These notes report only estimates from a machine-learned model of what the named methods would give, not calculations or measurements. Some random noise has been added.

When wurtzite AlN containing a single S atom replacing N and an extra Mo atom between lattice sites as nearest neighbours is treated with estimated HSE06, the pairing energy (isolated neutral defects minus neutral pair, positive if bound) is 0.5 eV.
Result for substitutional Ag on the Ce site next to a single Ti interstitial in CeO2 (Fm-3m), estimated HSE06 level, pair binding energy (energy of the isolated neutral defects minus that of the neutral pair): about 5.47 eV.
Next is Be at a site normally held by Ga with interstitial Hf as its nearest neighbour in β-Ga2O3, where estimated HSE06 puts the pairing energy (isolated neutral defects minus neutral pair, positive if bound) at 5.08 eV.
At the estimated HSE06 level, the neutral-pair binding energy (positive when the pair is more stable than its separate neutral parts) for the nearest-neighbour pair of substitutional B on the Zn site and Ti at an interstitial site in zinc-blende ZnSe is about 1.5 eV.
Evaluating the binding energy (energy released when two neutral defects form a neutral pair) for Mn on the In sublattice immediately neighbouring Nb substituting for In in In2O3 with estimated HSE06 gives 0.2 eV.
Checked the estimated HSE06 defect-defect binding energy for a single Ta atom replacing In and N at an interstitial site in adjacent positions in the In2O3 lattice (remark: all defects neutral) and got 1.95 eV.
Result for the nearest-neighbour pair of the Mn_i defect and the S_O substitutional defect in θ-Al2O3, estimated HSE06 level, pair dissociation energy (energy needed to split the neutral pair into isolated neutral defects): 0.4 eV.
Estimated association energy (energy released on pairing, with all species neutral) for the nearest-neighbour configuration of the In vacancy and the Sb_Ga substitutional defect in InGaAs2 (estimated HSE06): 1.72 eV.
